- Mg3Si4O10F2 (Cc, #9), (010) facet, from the bulk band edges: ML-HSE06 ionisation energy 9.14 eV
- K2Pt(SH)6 (P-3, #147), (0001) facet, from the bulk band edges: ML-HSE06 ionisation energy 5.31 eV
- LiCdInP2 (P-4m2), (112) surface, from the bulk band edges: ML-r2SCAN ionisation energy 4.87 eV
- KAl2GeAs (P2/m, #10), (001) facet, from the bulk band edges: ML-r2SCAN ionisation energy 1.72 eV
- C18H10N4Mg4Zn (P-1, #2), (01-1) facet, from the bulk band edges: ML-r2SCAN+rVV10 ionisation energy 5.21 eV
- jokokuite (MnSO4·5H2O), (131) facet, from the bulk band edges: ML-r2SCAN+U+rVV10 ionisation energy 5.90 eV
- Cs2PtH6 (Fm-3m), (331) surface, from the bulk band edges: ML-r2SCAN ionisation energy 5.49 eV
- La2BaF8 (P-1, #2), (1-11) facet, from the bulk band edges: ML-r2SCAN+rVV10 ionisation energy 8.59 eV